ML-HSE06 predicts that Al on the Si site (AlSi) in K6Si2O7 in P2_1/c (remark: further charges may be stable) has a (0/1-) acceptor level above the valence band of 1.62 eV.

ML-r²SCAN with HSE06 band edges gives VPt on ZnO (000-1) (remark: this method failed a lab check) a barrier height ΦBn of 0.25 eV.

ML-r2SCAN gives Ta3Sn on Si (110), with F segregation an interface energy E_int of -0.49 J/m^2.

ML-r2SCAN predicts that ordered Si1.5Ge1.5P4(101) surface in I-42m has an ionization potential (IP) of 5.41 eV.

ML-r2SCAN predicts that a solid solution of hydrogen in ruthenium at a temperature of 500 K has a segregation free energy at grain boundaries (ΔF_seg) of -0.51 eV.

ML-r2SCAN predicts that Ag2CuSc3 in P4/mmm has a bulk modulus B of 91 GPa.

ML-r2SCAN gives Pd5In2 in C2/c a formation energy from the elements of -0.49 eV per atom.

ML-r2SCAN predicts that RhMn8Nb3 in P3m1 has a plasma frequency of 1.18 eV.

an ML model of a dielectric-dependent hybrid + SOC predicts that β-Ga0.75Al1.25O3/β-Al1.25In0.25Ga0.5O3 (substrate: β-Ga2O3(−201)) (remark: this method failed a lab check) has a conduction band step from β-Al1.25Ga0.75O3 to β-Al1.25In0.25Ga0.5O3 of -0.24 eV.

ML-DD-RSH-CAM predicts that Co on the Ge site (CoGe) in GeAs2O5 in P2_1 (remark: further charges may be stable) has a (0/1-) acceptor level above the valence band of 1.99 eV.

ML-r2SCAN gives hafnium pyrophosphate(110) surface in P2_12_12_1 an ionization potential (IP) of 8.20 eV.

ML-r²SCAN+rVV10 predicts that Au3Ir2Bi8AlLa in I4/mmm has a plasma frequency of 3.35 eV.